Surrogate-model predictions

Calculations on S on O's site next to Sn on In's site in bixbyite In2O3 (space group Ia-3) with surrogate DFT-HSE06 yield a pairing energy (neutral pair from neutral constituents, isolated defects minus complex) of -0.02 eV.
With surrogate DFT-HSE06, we obtain for Ga on Zr's site next to interstitial Mn in HfZrO4 (space group Pc) (an ordered alloy) a pairing energy (neutral pair from neutral constituents, isolated defects minus complex) of 3.59 eV.
With surrogate DFT-HSE06, we obtain for the Ni_i-C_F complex in fluorite CaF2 a pairing energy (C_F (q = +1) + Ni_i (q = +1) ⇌ (C_F–Ni_i) (q = +2), isolated defects minus complex) of 1.36 eV.
With estimated DFT-HSE06, we obtain for the Ni_i-Cu_Ga complex in β-Ga2O3 a pairing energy (Cu_Ga (q = -2) + Ni_i (q = +1) ⇌ (Cu_Ga–Ni_i) (q = -1), isolated defects minus complex) of 1.58 eV.